Surrogate-model predictions

- CuAu-I ordered InGaAs2 [P-4m2], Mo on In's site next to Si on In's site, an ordered alloy: surrogate HSE06 hybrid DFT complex binding energy (neutral pair from neutral constituents, positive if bound) -0.04 eV
- silicon, lithium–carbon complex (Liᵢ–Cᵢ): ML-estimated HSE06 hybrid DFT complex binding energy ((Cᵢ–Liᵢ)× from Cᵢ′ + Liᵢ•, positive if bound) 1.21 eV